# Predictions of a model fitted to DFT for real and hypothetical materials (not simulated directly)

1. Re(0001) on ZrSi(210) (FeB structure): ML-r2SCAN+rVV10 (remark: this method failed a lab check) work of separation (WoS) 3.95 J/m2
2. ThO2 (111) (fluorite structure)–In (101) interface: ML-r2SCAN+rVV10 (remark: this method failed a lab check) work of separation (WoS) 0.57 J/m2
3. Sc2Si2O7 (110) (thortveitite structure)–RuAl (110) interface: ML-r2SCAN+rVV10 (remark: this method failed a lab check) work of separation (WoS) 1.03 J/m2
4. Pd(001) on WB(110) (α-MoB structure): ML-r2SCAN+rVV10 (remark: this method failed a lab check) work of separation (WoS) 4.09 J/m2